Estimates, from a fitted model

Columns: ML-estimated index n; ML-estimated band gap [electronvolts]
CsC₂AgN₂ = 1.5 4.38
Pb₀.₅₅₂Cd₀.₂₇₃Sr₀.₀₈₇₅Ba₀.₀₈₇₅F₂ = 1.7 5.39
Ca0.3038Cu0.1013Sr0.336Ba0.259F2 = 1.4 4.98
rubidium lithium cobalt fluoride (Rb₂LiCoF₆) = 1.5 3.24
CoMg(SiO₃)₂ = 1.7 4.20
aluminum indium arsenide (Al₀.₂₅In₀.₇₅As) = 3.4 0.95
Pb₀.₀₃Sr₀.₉₇SnSi₃O₉ = 1.6 5.86
Cs2KCaCu2Br9 = 1.8 1.72